{"formula": "orthorhombic Li3SbO4", "sg": "Pnma, #62", "xc": "ML-r²SCAN", "effective mass of a hole (m*h) [mₑ]": 5.2}
{"formula": "GaSe", "sg": "P63/mmc", "case": "N on Se's site", "xc": "ML-HSE", "remark": "further charges may be stable", "acceptor ionization energy (0/-) [eV]": 0.24}
{"formula": "cubic PtSr2Te(110) slab", "sg": "Fm-3m, #225", "case": "from the bulk band edges", "xc": "ML-r²SCAN", "valence band maximum below the vacuum level [eV]": 3.60}
{"formula": "tetragonal PdFe6Ti2Hf4", "sg": "P4/mmm, #123", "xc": "ML-r²SCAN", "B0 [GPa]": 144}
{"formula": "HfN(100)/ML GaS", "xc": "ML-r²SCAN+rVV10", "rigid work of separation [J m⁻²]": 1.91}
{"formula": "tetragonal Fe4BeSe5(001) slab", "sg": "I-4m2, #119", "xc": "ML-r²SCAN", "valence band maximum below the vacuum level [eV]": 5.24}
{"formula": "FeGe on β-Ga2O3(-201)", "xc": "ML-r²SCAN", "interface energy per unit area [J m⁻²]": 1.69}
{"formula": "monoclinic CrTaNa4Te6O24", "sg": "C2/m, #12", "xc": "ML-r²SCAN", "enthalpy of formation [eV/atom]": -1.54}